Rough figures, taken from calculations and perturbed at random

| Crystal | Symmetry | System | Theory | Remark | Result |
|---|---|---|---|---|---|
| alpha-Al2O3 | - | C_Al-Si_Al associate | approximate HSE06 | - | binding energy (EF = Ev + Eg/2, isolated defects minus complex) 0.29 eV |
| α-quartz GeO2 | P3_121 | interstitial Cu diffusion, 2+ charge state, unpaired electrons: 1 | approximate HSE06 | - | migration barrier along [0 0 1] 0.06 eV |
| c-Si | - | Au_Si-C_i associate | approximate HSE06 | Au_Si–C_i can rearrange into a lower defect | binding energy ((Au_Si-C_i)^0 formed from Au_Si^0 + C_i^0, isolated defects minus complex) 1.91 eV |
| wurtzite GaN | P6_3mc | Ca_Ga-V_Ga associate | approximate HSE06 | the host may rearrange around Ca_Ga–v_Ga(-1); Ca_Ga–v_Ga can rearrange into a lower defect | charge-state transition level (−/3−) referenced to the VBM 2.12 eV |